Surrogate-model predictions

ML-r2SCAN+rVV10 run on FeNi3(110) (Pm-3m) on K2PtS2(011) (Immm) (remark: this method failed a lab check: work of separation) finished: ideal work of separation = 1.34 J/m2
ML-r2SCAN+rVV10 run on VNi3(101) (I4/mmm) on VFeSb(100) (F-43m) (remark: this method failed a lab check: work of separation) finished: ideal work of separation = 4.11 J/m2
ML-r2SCAN+rVV10 run on I4/mcm Mo5Si3(110) on R-3m RbErO2(10-14) (remark: this method failed a lab check: work of separation) finished: ideal work of separation = 1.28 J/m2
ML-r2SCAN+rVV10 run on PaAs2(001) (P4/nmm) on YAg(100) (Pm-3m) finished: ideal work of separation = 2.19 J/m2